Sn$_{8}$H$_{11}$NO$_{7}$ [No. 2]
functional: ML-r²SCAN+SOC
valence-band spin splitting Δ$_{v}$: 0.00 meV

CuBe2GaS4 [I-42m]
functional: ML-r²SCAN+SOC
valence-band spin splitting Δ$_{v}$: 0.07 meV

MgTa2N4 [Pnma]
functional: ML-r²SCAN+SOC
valence-band spin splitting Δ$_{v}$: 0.00 meV

Si$_{14}$H$_{10}$F$_{2}$P$_{2}$Au$_{2}$ [No. 14]
functional: ML-r²SCAN+SOC
valence-band spin splitting Δ$_{v}$: 0.00 meV

Tl$_{2}$Ag$_{2}$Hg$_{4}$Os$_{3}$Cl$_{24}$ [No. 12]
functional: ML-r²SCAN+SOC
valence-band spin splitting Δ$_{v}$: 0.00 meV

AgLiRbBr$_{3}$ [No. 11]
functional: ML-r²SCAN+SOC
valence-band spin splitting Δ$_{v}$: 0.00 meV

RbTlFe$_{2}$O$_{6}$ [No. 15]
functional: ML-r²SCAN+SOC
valence-band spin splitting Δ$_{v}$: 0.00 meV

Zn2(PbO3)F2 [Pnma]
functional: ML-r²SCAN+SOC
valence-band spin splitting Δ$_{v}$: 0.00 meV

Ca$_{3}$Sn$_{2}$O$_{7}$ [No. 139]
functional: ML-r²SCAN+SOC
valence-band spin splitting Δ$_{v}$: 0.00 meV

MgSiTeO$_{6}$ [No. 149]
functional: ML-r²SCAN+SOC
valence-band spin splitting Δ$_{v}$: 0.81 meV

Cs$_{4}$Rb$_{3}$AgCl$_{8}$ [No. 166]
functional: ML-r²SCAN+SOC
valence-band spin splitting Δ$_{v}$: 0.00 meV

Sr4BiAsI2 [P2/m]
functional: ML-r²SCAN+SOC
valence-band spin splitting Δ$_{v}$: 0.00 meV

Na$_{3}$LaBi$_{2}$S$_{6}$ [No. 5]
functional: ML-r²SCAN+SOC
valence-band spin splitting Δ$_{v}$: 8.12 meV

Ag$_{2}$CdSiTe$_{3}$Se [No. 1]
functional: ML-r²SCAN+SOC
valence-band spin splitting Δ$_{v}$: 38.08 meV

Sc3Cd5Te4S7 [P-1]
functional: ML-r²SCAN+SOC
valence-band spin splitting Δ$_{v}$: 0.00 meV

Tl$_{2}$MnFe$_{2}$O$_{8}$ [No. 166]
functional: ML-r²SCAN+SOC
valence-band spin splitting Δ$_{v}$: 0.00 meV